Output of a DFT surrogate for known or invented materials (not simulated directly):

Calculations on Cl₄CuIn (P1̄, #2) with ML-r²SCAN+U+rVV10 yield an effective mass of electrons of 0.5 m₀.